{"compound": "Sr4InGa2Bi8", "space_group": "Cm", "method": "ML-r²SCAN+rVV10", "interband contribution to ε2 at 5 eV": 5.7}